Crystal, Symmetry, Case, Method, Remark, Result
Nb5Mn2La3, "R-3m, #166", -, ML-DFT (r2SCAN), -, estimated VBM–CBM gap 0.00 eV
a-Zr0.71Co0.17Mo0.08Cu0.04, -, -, ML-DFT (r2SCAN), a learned potential made the glass, formation energy per atom 0.03 eV atom⁻¹
CaCr3Te4, "P-43m, #215", "neutral point defect V_Te, tellurium chemical potential at its upper limit", ML-DFT (r2SCAN), -, formation energy 2.39 eV
crystalline TiRu gate electrode on amorphous Al2O3, -, -, ML-DFT (r2SCAN), a learned potential made the glass, unrelaxed Wad 3.29 J/m^2
"Fm-3m Xe(110) on P-1 In4Sn3O12(100), fit 2", -, -, ML-r²SCAN+rVV10 with HSE06 band edges, -, VBO (Xe relative to In4Sn3O12) -0.35 eV
amorphous Si48Sr38Sc11Mg3 oxide, -, -, an ML model of a learned potential, -, volumetric mass density 3.44 g/cm3
La3CuGeS7, "P63, #173", point defect Zn_Cu, ML-hybrid DFT (HSE06), further charges may be stable, (0/+1) thermodynamic transition level above the valence band edge 2.52 eV
Pt3Ga/ZnO(0001) contact, -, -, ML-r²SCAN with HSE06 band edges, this method failed a lab check, electron Schottky barrier 0.47 eV